ML estimates.

- CsSmGeSe4 (#14): ML-r2SCAN+rVV10 shifted to the HSE06 gap onset of direct absorption at 1 per μm 2.72 eV
- cubic RbI(100)/orthorhombic InS(010): ML-r2SCAN+rVV10 shortest distance across 3.05 Å